# Machine-learning estimates for possibly hypothetical materials

* tetragonal Mg₁₅In₄Sn (0 0 1) surface (P4/mmm): an ML model of the study of adsorption in HSE06+D4 (starting from r²SCAN+rVV10's structures) HSE06+D4 adsorption energy of hydrogen -0.20 eV
* single-layer PtS₂/Ga(010) interface: ML-r²SCAN+rVV10 with HSE06 band edges (remark: this method failed a lab check) Schottky barrier to the conduction band 0.99 eV
* orthorhombic BaLa₂S₄ (Cmcm): ML-r²SCAN+rVV10 heat of formation -2.50 eV per atom
* monoclinic HfSnSi₂O₇ (C2), Hf-site vanadium: ML-r²SCAN with HSE06 band edges (remark: further charges may be stable) (0/-1) acceptor level above the valence band 1.28 eV
* Zn4Cr5Fe6Si6O31 (P1), (100) surface, from the bulk band edges: ML-r²SCAN+U E_vac − E_VBM 5.14 eV
* Cmcm TaB(001) on I-42d MgGeAs2(001): ML-r²SCAN+rVV10 with HSE06 band edges (remark: this method failed a lab check) Schottky barrier to the conduction band 0.94 eV
* Na2BaSn (Pmmn), (011) surface: ML-DFT-r2SCAN surface formation energy 0.40 J/m2
* Zr2TiN3 (P4132): ML-DFT-r2SCAN modulus of elasticity in shear 157 GPa
* CaMgSi5NiP8 (P1), temperature: 300: ML-DFT-r2SCAN lattice contribution to the thermal conductivity at 300 K (directional average, single isotope per element, r2SCAN + BTE) 4.3 W m⁻¹ K⁻¹
* Ba3YRu2O9 (P63/mmc): ML-DFT-r2SCAN incompressibility 129 GPa
* Ba3Be2NiO6 (Pm): ML-DFT-r2SCAN incompressibility 84 GPa
* monoclinic W₂Zn (P2₁/m): ML-DFT-r2SCAN heat of formation 0.08 eV per atom
* amorphous Si61B20Y19 oxynitride with 80% N: ML-r²SCAN+rVV10 (remark: a learned potential made the glass) energy of formation -1.55 eV per atom
* MgSrCa2Sb2O (I4mm): ML-r²SCAN and r²SCAN+rVV10 ion-clamped dielectric constant 7.82
* single-layer SnS₂/ZrTe₂ interface: ML-r²SCAN+rVV10 energy per unit area to separate the interface into unrelaxed slabs 0.22 J/m2
* SeLa4InO4 (C2/m), (133) surface: ML-r²SCAN+rVV10 surface formation energy 0.83 J/m2
* rhombohedral La₂Mg₂Ni₁₅ (R3̄m), V_Ni⁰ center, Ni-rich conditions: ML-DFT-r2SCAN ΔE_f 0.87 eV
* Y2MoVO8 (F222): ML-r²SCAN+U and HSE06 ion-clamped dielectric constant 4.05
* amorphous Zr88Sb12 oxide: ML-r²SCAN+rVV10 (remark: a learned potential made the glass) modulus of elasticity 133 GPa
* Cu3Au(111) on HfSi2(111) (C49 structure): ML-r²SCAN+rVV10 (remark: this method failed a lab check) reversible work per unit area to separate the interface into two free surfaces 2.54 J/m2
* a-La₀.₄₇Si₀.₃₁Sc₀.₂₂O₁.₁₄₃N₀.₃₄₁: ML-DFT-HSE06 (remark: a learned potential made the glass) predicted electronic gap counting tail states 4.08 eV
* trigonal Ga₅Si₈Tc₅ (P3̄m1), paired Si-on-Tc and Tc-on-Si antisites, charge: 0: ML-DFT-r2SCAN total energy change on exchanging the positions of two nearby atoms 2.59 eV
* SbZr/amorphous HfO₂ interface: ML-DFT-r2SCAN (remark: a learned potential made the glass) work per unit area to separate the interface without relaxation 1.53 J/m2
* tetragonal TiReSb (P4/nmm), paired Re-on-Ti and Ti-on-Re antisites, charge: 0: ML-DFT-r2SCAN total energy change on exchanging the positions of two nearby atoms 1.82 eV
* Zn2Sn2SbP3 (P2221), (100) surface: ML-DFT-r2SCAN surface formation energy 0.67 J/m2
* Sc3Sr on amorphous Al2O3: ML-DFT-r2SCAN (remark: a learned potential made the glass) work per unit area to separate the interface without relaxation 3.40 J/m2
* a-As₈P₉Te₂₀Se₆₃ (at.%): ML-DFT-r2SCAN (remark: a learned potential made the glass) zero-frequency dielectric constant 15.5
* hexagonal CaB₂C₆ (101̄2) surface (P6/mmm): ML-DFT-r2SCAN surface formation energy 1.41 J/m2
* film of Ag(001) on KMgF₃(110): ML-r²SCAN+rVV10 with HSE06 band edges Schottky barrier to the conduction band 3.33 eV
* BaCoN3 (Cmcm), at 300 K: ML-DFT-r2SCAN monoisotopic lattice thermal conductivity 3.3 W m⁻¹ K⁻¹
* triclinic La₅Lu₆Sc₉O₃₀ (P1): ML-DFT-r2SCAN electron effective mass m* 3.0 mₑ
* Cs2KInF6 (Fm-3m): ML-DFT-r2SCAN (remark: without LO-TO splitting) ω_max(Γ) 496 cm⁻¹